Source of all values: a machine-learned model estimating the named method's output, not calculations or measurements. Some random noise has been added.

The pairing energy for neutral pair from neutral constituents (> 0 is attractive) obtained with surrogate HSE06 hybrid DFT for a C dopant on a N site neighboring a Ti dopant on a Ga site in alpha-gallium mononitride is 3.4 eV.
The surrogate r2SCAN meta-GGA data give the dopant segregation energy (positive if the dopant prefers the semiconductor interior to every interface site) for an interstitial vanadium atom at the buried interface of PdGe (MnP type)-covered Si(111) (remark: an idealized interface) as -1.6 eV.
Q: What is the surrogate HSE06 hybrid DFT binding energy (positive if they attract) (between neutral defects) for Ag on N's site next to Bi on Si's site in Si2N2O (Cmc21)? A: 6.7 eV.
What does surrogate r²SCAN+rVV10 give for the interfacial work of separation of the Sn(100)/ZrN(110) interface after the addition of B impurities at 6.2e14 cm⁻² (remark: this method has passed no lab check, and failed one on pairs that react)? 1.7 J m⁻².
Entry for Bi(0001) on B-ended HfB₂(0001) with 0.43 ML of F trapped beneath the film (remark: this method has passed no lab check, and failed one on pairs that react): surrogate r²SCAN+rVV10 relaxed interfacial work of separation = 1.1 J m⁻².
The complex binding energy (neutral defects, energy released on pairing) for the hydrogen–lithium complex (H_{i}–Li_{i}) in diamond-cubic Ge (Fd-3m), according to surrogate HSE06 hybrid DFT, is about 1.03 eV.
